# ML estimates for real and hypothetical materials

crystal	symmetry	case	theory	remark	transition level above valence band (0/-1) [eV]
Ag2WS4	I-42m	Ag vacancy	ML-r²SCAN+rVV10 with HSE06 band edges	further charges may be stable	0.23
SrZnPF	No. 129	substitutional lithium impurity at the strontium site (Li_Sr)	ML-HSE	further charges may be stable	0.01